Properties predicted by machine learning for real and hypothetical materials (not simulated directly).

We ran ML-r²SCAN+rVV10 with HSE06 band edges on an I4/mcm Zr2Ni(211) contact to Cmc2_1 Ge2ON2(110) (remark: this method failed a lab check) and found that its φBn is 0.92 eV.

We ran ML-r²SCAN+rVV10 with HSE06 band edges on a Fm-3m lead(110) contact to Pnma gadolinium orthogallate (001) (remark: this method failed a lab check; 4f levels left out) and found that its φBn is 2.32 eV.

When a P4_12_12 Ti5Si4(001) contact to Pna2_1 magnesium silicon nitride (010) is calculated with ML-r²SCAN+rVV10 with HSE06 band edges (remark: this method failed a lab check), the φBn is 2.70 eV.

When a Fm-3m lanthanum dihydride (110) contact to P6_3mc cadmium selenide (10-10) is calculated with ML-r²SCAN+rVV10 with HSE06 band edges (remark: this method failed a lab check), the φBn is -0.35 eV.

We ran ML-r²SCAN+rVV10 with HSE06 band edges on Im-3m Fe(100) on Cmce KO(110), fit 4 (remark: this method failed a lab check) and found that its φBn is 2.10 eV.

When a P6_3/mmc lutetium(0001) contact to P2/c zinc tungstate (010) is calculated with ML-r²SCAN+rVV10 with HSE06 band edges (remark: this method failed a lab check), the φBn is 0.31 eV.

We ran ML-r²SCAN+rVV10 with HSE06 band edges on a P6/mmm ThNi2(10-10) contact to Pm-3m cesium bromide (110) (remark: this method failed a lab check) and found that its φBn is 2.08 eV.

We ran ML-r²SCAN+rVV10 with HSE06 band edges on a C2/m Ni3Sn4(20-1) contact to P6_3/mmc tungsten disulfide (0001) (remark: this method failed a lab check) and found that its φBn is 0.56 eV.

When Pm-3m YB6(110) on Cmc21 Y3GaO6(110) is calculated with ML-r²SCAN+rVV10 with HSE06 band edges (remark: this method failed a lab check), the φBn is 1.54 eV.

When a Fm-3m copper(110) contact to P4_2/mnm titanium dioxide (110) is calculated with ML-r²SCAN+rVV10 with HSE06 band edges (remark: this method failed a lab check), the φBn is 0.44 eV.

We ran ML-r²SCAN+rVV10 with HSE06 band edges on a P6_3/mmc rhenium(0001) contact to Fm-3m strontium telluride (100) (remark: this method failed a lab check) and found that its φBn is 0.34 eV.

When an I4/mcm dimolybdenum boride (001) contact to P4_2/mbc palladium(II) selenide (001) is calculated with ML-r²SCAN+rVV10 with HSE06 band edges (remark: this method failed a lab check), the φBn is 0.19 eV.

We ran ML-r²SCAN+rVV10 with HSE06 band edges on a Cmcm zirconium digermanide (010) contact to F-43m YNiBi(110) (remark: this method failed a lab check) and found that its φBn is 0.14 eV.

When P4/mmm TiAl(101) on F-43m BeSe(110) is calculated with ML-r²SCAN+rVV10 with HSE06 band edges (remark: this method failed a lab check), the φBn is 1.12 eV.

When an I4/mcm Pt3Ge(101) contact to Cc copper germanium selenide (010) is calculated with ML-r²SCAN+rVV10 with HSE06 band edges (remark: this method failed a lab check), the φBn is -0.03 eV.

When a R3m nickel(II) sulfide (10-11) contact to F-43m boron nitride (110) is calculated with ML-r²SCAN+rVV10 with HSE06 band edges (remark: this method failed a lab check), the φBn is 3.10 eV.